Surrogate-model predictions

crystal & functional & remark & result \\
\hline
cubic TiC(100)/C15 YNi$_2$(100) & ML-r²SCAN+rVV10 & - & separation work 3.12 J/m2 \\
hexagonal TaB$_2$(10$\bar{1}$1)/rhombohedral RbTmO$_2$(0001) & ML-r²SCAN+rVV10 & this method failed a lab check: work of separation & separation work 0.36 J/m2 \\
I-42d CuGaS2(110) on Pnma YAlO3(001) & ML-r²SCAN+rVV10 & - & separation work 1.52 J/m2 \\
tetragonal Sn(101)/monoclinic In$_2$Ge$_2$O$_7$(010) & ML-r²SCAN+rVV10 & this method failed a lab check: work of separation & separation work 1.3 J/m2 \\
R-3m Bi3Se4(0001) on P63/mmc Pm(0001) & ML-r²SCAN+rVV10 & - & separation work 2.66 J/m2 \\
NbC(001)–RuAl(110) interface & ML-r²SCAN+rVV10 & this method has passed no lab check, and failed one on pairs that react & ideal work of separation (W$_{sep}$) 2.98 J/m2 \\
rhombohedral AgScO$_2$(0001)/orthorhombic Ag$_2$SO$_4$(011) & ML-r²SCAN+rVV10 & - & separation work 1.21 J/m2 \\
Fd-3m YRh2(111) on P63/mmc Re(0001) & ML-r²SCAN+rVV10 & - & separation work 3.89 J/m2 \\